{"compound": "RbEuMo2O8", "space_group": "R3c", "method": "ML-r2SCAN shifted to the HSE06 gap", "birefringence at 589 nm": 0.0183}